According to ML-r2SCAN with hybrid band edges, an amorphous Sc2Ca2O5/GaN gate stack (remark: a learned potential made the glass; this method failed a lab check) has an E_c(Sc2Ca2O5) - E_c(GaN) of 1.6 eV.
At the ML-r2SCAN with hybrid band edges level, an amorphous Ti0.8Zr0.2O2/Si gate stack (remark: a learned potential made the glass; this method failed a lab check) shows an E_c(Ti0.8Zr0.2O2) - E_c(Si) of 0.2 eV.
At the ML-r2SCAN with hybrid band edges level, an amorphous Ga0.7Mg0.3O1.35/In2AsP gate stack (remark: a learned potential made the glass; this method failed a lab check) shows an E_c(Ga0.7Mg0.3O1.35) - E_c(In2AsP) of 1.3 eV.
According to ML-r2SCAN with hybrid band edges, an amorphous Y2Zr2O7/SiGe3 gate stack (remark: a learned potential made the glass; this method failed a lab check) has an E_c(Y2Zr2O7) - E_c(SiGe3) of 2.1 eV.